Surrogate-model predictions

At the ML-r2SCAN+rVV10 level, zinc oxide (10-10) with a niobium diboride (11-20) overlayer (remark: this method failed a lab check: work of separation) shows a work of separation of 2.51 J/m².

According to ML-r2SCAN+rVV10, Pm-3m ThTe(110) on Fm-3m TiN(100) has a work of separation of 1.27 J/m².

At the ML-r2SCAN+rVV10 level, P63/mmc Ti(0001) on P4/mmm K2PdCl4(001) (remark: this method failed a lab check: work of separation) shows a work of separation of 2.37 J/m².

At the ML-r2SCAN+rVV10 level, copper indium diselenide (110) with a tantalum ditelluride (20-1) overlayer (remark: this method failed a lab check: work of separation) shows a work of separation of 0.28 J/m².

At the ML-r2SCAN+rVV10 level, ZrRu(100) with a Ta3Al2C(100) overlayer shows a work of separation of 5.6 J/m².

According to ML-r2SCAN+rVV10, tantalum(110) with a trinickel phosphide (101) overlayer has a work of separation of 4.58 J/m².

At the ML-r2SCAN+rVV10 level, gadolinium scandate (001) with an orthorhombic strontium zirconate (001) overlayer shows a work of separation of 3.19 J/m².

At the ML-r2SCAN+rVV10 level, La4Ti3O12(10-14) with a SrHg(100) overlayer (remark: this method failed a lab check: work of separation) shows a work of separation of 1.02 J/m².

According to ML-r2SCAN+rVV10, Fm-3m NiSi2(111) on I4/mmm BaO2(001) (remark: this method failed a lab check: work of separation) has a work of separation of 2.18 J/m².

According to ML-r2SCAN+rVV10, bismuth oxide (10-1) with a lithium iodide (111) overlayer has a work of separation of 0.59 J/m².

At the ML-r2SCAN+rVV10 level, zirconium digermanide (010) with a LaRh2(110) overlayer shows a work of separation of 3.49 J/m².

According to ML-r2SCAN+rVV10, sodium azide (11-20) with a potassium magnesium fluoride (110) overlayer has a work of separation of 0.67 J/m².